Surrogate-model predictions (not simulated directly).

compound & space group & system & functional & remark & result \\
\hline
Cu2GeSe3(010) (Cc)/YScO3(001) (Pnma) heterojunction & - & - & ML-r2SCAN+rVV10 with HSE06 band edges & - & valence offset (film less substrate) 2.51 eV \\
NaAgAs2 & Pna21 & Ag and Na on each other's sites, charge: 0 & ML-r2SCAN meta-GGA & - & energy to exchange two nearby atoms 0.42 eV \\
tetragonal yttrium rhodium antimonide (Y3Rh2Sb3) & No. 139 & (100) face & ML-r2SCAN meta-GGA & - & work function 3.80 eV \\
KTa0.5Sb0.5O3/Sr0.5Pb0.5Sn0.5Ge0.5O3 on Ca0.5Pb0.5Zr0.5Sn0.5O3(001) & - & - & an ML model of a dielectric-dependent hybrid+SOC & this method failed a lab check & electron barrier from the first layer into the second -1.61 eV \\